Machine-learning estimates, not calculations

4H-SiC [P6₃mc], Si-site vacancy next to a Na interstitial; estimated hybrid DFT (HSE06); association energy for V_Si⁻² + Naᵢ⁺¹ -> (V_Si–Naᵢ)⁻¹ (energy cost of separating the pair) 2.67 eV
baddeleyite-type HfO₂, I-for-O substitution next to a Sc-for-Hf substitution; surrogate hybrid DFT (HSE06) (remark: shallow levels aren't counted); (0/−2) charge transition level above the VBM 5.29 eV
α-Al₂O₃ [R3̄c], Ta-for-Al substitution next to a Cu interstitial; ML-hybrid DFT (HSE06) (remark: shallow levels aren't counted); (−2/−3) charge transition level above the VBM 7.82 eV
wurtzite AlN [P63mc], Si on Al's site next to interstitial vanadium (V, which isn't a vacancy); ML-estimated hybrid DFT (HSE06); association energy for Si_Al⁺¹ + vanadiumᵢ⁻¹ + e⁻ -> (Si_Al–vanadiumᵢ)⁻¹ (energy cost of separating the pair) 1.69 eV
wurtzite GaN [P6₃mc], Na-for-Ga substitution next to a N-site vacancy; ML-predicted hybrid DFT (HSE06); association energy for Na_Ga⁰ + V_N⁺¹ -> (Na_Ga–V_N)⁺¹ (energy cost of separating the pair) 3.04 eV
monoclinic ZrO2 [P21/c], Na on Zr's site next to Si on Zr's site; estimated hybrid DFT (HSE06); association energy for Na_Zr⁺¹ + Si_Zr⁰ -> (Na_Zr–Si_Zr)⁺¹ (energy cost of separating the pair) 1.3 eV
alpha-quartz SiO₂ [P3₂21], C-for-Si substitution next to a N interstitial; estimated hybrid DFT (HSE06); association energy for C_Si⁰ + Nᵢ⁻¹ -> (C_Si–Nᵢ)⁻¹ (energy cost of separating the pair) 1.22 eV
bixbyite In2O3 [Ia-3], Ba on In's site next to interstitial Na; estimated hybrid DFT (HSE06); association energy for Ba_In⁰ + Naᵢ⁺¹ -> (Ba_In–Naᵢ)⁺¹ (energy cost of separating the pair) 0.27 eV
c-Si, Pt substitutional next to a Fe interstitial; ML-estimated hybrid DFT (HSE06) (remark: shallow levels aren't counted); (0/−1) charge transition level below the CBM 0.21 eV
ZrHfO₄ [Pc], O-site vacancy next to a Co interstitial, long-range-ordered alloy; surrogate hybrid DFT (HSE06); association energy for V_O⁺² + Coᵢ⁺³ -> (V_O–Coᵢ)⁺⁵ (energy cost of separating the pair) -0.34 eV